Output of a DFT surrogate for materials that may not exist (not first-principles results):

With ML-r²SCAN shifted to the HSE06 gap, we obtain for WCs<sub>2</sub>As<sub>2</sub>O<sub>9</sub> in Pna2<sub>1</sub>, No. 33 a reciprocal dispersive power of 33.1.

Calculations on C<sub>10</sub>H<sub>13</sub>N<sub>2</sub>O<sub>7</sub>W in P-1, No. 2 with ML-r²SCAN+rVV10 shifted to the HSE06 gap yield a reciprocal dispersive power of 20.3.

Calculations on AcTlO<sub>3</sub> in Pm, No. 6 with ML-r²SCAN shifted to the HSE06 gap yield a reciprocal dispersive power of 13.0.

Calculations on C<sub>3</sub>H<sub>8</sub>NCsO<sub>6</sub>S in P2<sub>1</sub>/c, No. 14 with ML-r²SCAN+rVV10 shifted to the HSE06 gap yield a reciprocal dispersive power of 69.

Calculations on PaNbN3F in Cmce with ML-r²SCAN shifted to the HSE06 gap yield a reciprocal dispersive power of 8.5.

With ML-r²SCAN shifted to the HSE06 gap, we obtain for Ca2Ge7O16 in P-4b2 a reciprocal dispersive power of 50.4.

Calculations on AgNa<sub>2</sub>AsO<sub>4</sub> in Pmn2<sub>1</sub>, No. 31 with ML-r²SCAN shifted to the HSE06 gap yield a reciprocal dispersive power of 31.1.

With ML-r²SCAN+rVV10 shifted to the HSE06 gap, we obtain for Ge<sub>8</sub>H<sub>13</sub>NO<sub>5</sub>S in Cmc2<sub>1</sub>, No. 36 a reciprocal dispersive power of 21.5.

Calculations on ICl (iodine chloride) in P2<sub>1</sub>/c, No. 14 with ML-r²SCAN+rVV10 shifted to the HSE06 gap yield a reciprocal dispersive power of 6.4.

With ML-r²SCAN+U+rVV10 shifted to the HSE06 gap, we obtain for MnLiRbBr<sub>4</sub> in I-4, No. 82 a reciprocal dispersive power of 33.8.

With ML-r²SCAN shifted to the HSE06 gap, we obtain for C<sub>16</sub>H<sub>16</sub>ClNO<sub>3</sub> in P2<sub>1</sub>, No. 4 a reciprocal dispersive power of 24.0.

With ML-r²SCAN shifted to the HSE06 gap, we obtain for AlSrIO<sub>6</sub> in P312, No. 149 a reciprocal dispersive power of 50.1.